Surrogate-model predictions

compound  space group  case  theory  result
CuAu-I ordered In0.5Ga0.5As  -  V(In)–F(i) center, ordered arrangement of the alloy atoms  ML-predicted HSE  E_bind for E_F = E_v + E_g/2 (energy cost of separating the pair) 1.07 eV
4H-SiC  -  Bi(Si)–S(Si) center  ML-estimated HSE  E_bind for Bi(Si)^{•} + S(Si)^{••} -> (Bi(Si)–S(Si))^{•••} (energy cost of separating the pair) -0.8 eV
zinc-blende SiGe  F-43m  O on Si's site next to P on Si's site, an ordered alloy  ML-estimated HSE  E_bind for p-type limit, E_F = E_v (energy cost of separating the pair) -0.19 eV
InGaZnO4  P2/m  S(O)–Sn(In) center, ordered arrangement of the alloy atoms  estimated HSE  E_bind for n-type limit, E_F = E_c (energy cost of separating the pair) -0.12 eV
GaN  -  Sr(Ga)–Be(i) center  estimated HSE  E_bind for neutral defects (energy cost of separating the pair) 4.1 eV
cubic ZnS  -  Sc(Zn)–Cr(i) center  surrogate HSE  E_bind for neutral defects (energy cost of separating the pair) 0.87 eV
alpha-quartz SiO2  P3221  C(O)–Cd(Si) center  ML-estimated HSE  E_bind for neutral defects (energy cost of separating the pair) 5.35 eV
bixbyite In2O3  Ia-3  Ga on O's site next to Zn on In's site  ML-estimated HSE  E_bind for Ga(O)^{•} + Zn(In)′ -> (Ga(O)–Zn(In))^{×} (energy cost of separating the pair) 1.51 eV
β-Ga2O3  C2/m  C on O's site next to Ge on Ga's site  ML-estimated HSE  E_bind for C(O)′′ + Ge(Ga)^{•} -> (C(O)–Ge(Ga))′ (energy cost of separating the pair) 1.61 eV
theta-Al2O3  -  Cl(O)–Si(O) center  estimated HSE  E_bind for neutral defects (energy cost of separating the pair) 3.41 eV
monoclinic ZrO2  -  Ge(Zr)–P(O) center  ML-HSE  E_bind for n-type limit, E_F = E_c (energy cost of separating the pair) 0.11 eV
Si  -  Co(i)–Cu(i) center  ML-HSE  E_bind for n-type limit, E_F = E_c (energy cost of separating the pair) 0.64 eV